Properties predicted by machine learning for known or invented materials (not calculations)

ML-DD-r²SCANH with spin-orbit coupling run on Os2InP7 in P1 finished: predicted VBM–CBM gap = 0.9 eV